Q: What does ML-r2SCAN with HSE06 band edges give for MnSi on top of diamond(100) (remark: this method failed a lab check)?
A: The ΦBn is 4.33 eV.

Task: estimate the ML-r²SCAN result for Sc4Sb3Se [I-42m].
Answer: electron-phonon resistivity at 300 K 36.4 μΩ-cm

Task: estimate the ML-r2SCAN+rVV10 with HSE06 band edges result for Fm-3m Au(100) on P3121 BaZnO2(0001) (remark: this method failed a lab check).
Answer: ΦBn 2.31 eV

Q: What does ML-r2SCAN+rVV10 give for glassy SrHfTiOx (Sr:Hf:Ti = 66:22:12) (remark: a learned potential made the glass)?
A: The ΔEf is -3.35 eV per atom.

Task: estimate the ML-r2SCAN+rVV10 result for LiSbO2 [Amm2].
Answer: estimated bandgap 1.99 eV

Task: estimate the ML-r2SCAN+U, with HSE06's ε∞ result for V2TaO6 [P1].
Answer: static dielectric constant 19.6

Task: estimate the ML-HSE06 result for La4IrSeS2 [P2/m].
Answer: estimated bandgap 0.00 eV

Task: estimate the ML-r2SCAN+rVV10 result for the MoSi2N4 monolayer/VS2 interface.
Answer: work of adhesion W_adh for rigid separation 0.32 J m⁻²

Q: What does ML-r2SCAN+rVV10 give for Cu2GeTe3(010) (Imm2) with a MoP2(010) (Cmc2_1) overlayer (remark: this method failed a lab check)?
A: The work of separation per unit area is 0.68 J m⁻².

Task: estimate the ML-HSE06 result for Na3CoC6N6 [P2_1/c].
Answer: high-frequency dielectric constant 2.32

Q: What does ML-r2SCAN+rVV10 give for Rb3Ce3ZrS8 [R-3m]?
A: The estimated bandgap is 0.47 eV.

Q: What does ML-r2SCAN+rVV10 with HSE06 band edges give for the quartz-structured GeO2(0001)–Ag(001) interface?
A: The ΦBn is 0.22 eV.

Task: estimate the ML-HSE06 with spin–orbit coupling result for Al0.5625Ga0.4375P/Zn0.9375Cd0.0625Se on GaAs(001) (remark: this method failed a lab check).
Answer: conduction band step from Al0.5625Ga0.4375P to Zn0.9375Cd0.0625Se 0.07 eV

Task: estimate the ML-r2SCAN+D3 result for amorphous Ge27Sb19Si54 (remark: a learned potential made the glass).
Answer: formation energy E_f -0.20 eV per atom

Task: estimate the ML-HSE06 with spin–orbit coupling result for the GaAs/Al0.5625Ga0.4375As0.625P0.375 heterojunction on InP(001) (remark: this method failed a lab check).
Answer: valence band step from Al0.5625Ga0.4375As0.625P0.375 to GaAs 0.39 eV

Q: What does ML-r²SCAN give for a neutral indium vacancy defect (VIn) in In2Cu17 [R-3m] (In-rich conditions)?
A: The E_f is 1.74 eV.

Task: estimate the ML-r²SCAN result for SnCu2La [Fm-3m].
Answer: estimated bandgap 0.00 eV

Task: estimate the ML-r²SCAN result for CaHf8ZnN6 [P63/mmc].
Answer: shear modulus 115 GPa

Q: What does ML-r2SCAN+rVV10 give for SnRb2Cl4 [Cmmm]?
A: The mh* is 4.6 m0.

Task: estimate the ML-r²SCAN result for GdB2 on top of N-terminated diamond(100).
Answer: interfacial energy σ 1.84 J m⁻²

Q: What does ML-HSE06 with spin–orbit coupling give for the Si0.96875Sn0.03125/Si0.28125Ge0.71875 heterojunction on Si(110) (remark: this method failed a lab check)?
A: The conduction band step from Si0.96875Sn0.03125 to Si0.28125Ge0.71875 is 0.15 eV.

Task: estimate the ML-r2SCAN+rVV10 result for glassy Si–C–O–H (30 at.% Si, 42 at.% C, 11 at.% O and 17 at.% H, 2.348 g/cm3) (remark: a learned potential made the glass).
Answer: elastic modulus 161 GPa

Q: What does ML-HSE06 give for the (112) surface of Lu2Ti4O11 [C2/c] (from the bulk band edges)?
A: The valence band maximum below the vacuum level is 8.25 eV.

Q: What does an ML model of a dielectric-dependent hybrid with spin–orbit coupling give for LaAlO3/LaScO3 on YAlO3(001) (remark: this method failed a lab check)?
A: The conduction band step from LaAlO3 to LaScO3 is 0.60 eV.

Task: estimate the ML-r²SCAN result for ordered Sn0.5Si0.5F3 [Fm-3m].
Answer: bulk modulus B 62 GPa

Q: What does ML-r²SCAN give for HfTeO5 [P2_1]?
A: The lattice contribution to the thermal conductivity at 300 K (directional average, single isotope per element, r2SCAN + BTE) is 8.8 W/(m·K).

Task: estimate the ML-HSE06 with spin–orbit coupling result for Ge0.90625Sn0.09375/GaAs on GaAs(001) (remark: this method failed a lab check).
Answer: conduction band step from Ge0.90625Sn0.09375 to GaAs 0.09 eV

Q: What does ML-r²SCAN give for MgScO4Ga [Pnma] (remark: without LO-TO splitting)?
A: The highest-frequency Γ mode without LO–TO splitting is 746 cm-1.

Task: estimate the ML-r2SCAN+rVV10 result for Cu3PdAg [P-1].
Answer: estimated bandgap 0.00 eV

Q: What does ML-r²SCAN give for InPd3Sc2 [P-3m1]?
A: The bulk modulus B is 126 GPa.

Q: What does ML-r2SCAN+rVV10 give for Ba(110) on TiSi2(001) (C54 structure) (remark: this method failed a lab check)?
A: The interface separation energy is 1.62 J m⁻².

Q: What does ML-HSE06 give for Sr2P2O7 [Fd-3m]?
A: The estimated bandgap is 3.56 eV.